Machine-learning estimates, not calculations

## 2H-AlN, Mn substituting for Al next to Si substituting for N
surrogate HSE06 results
binding energy when E_F lies at the valence band's top: 0.32 eV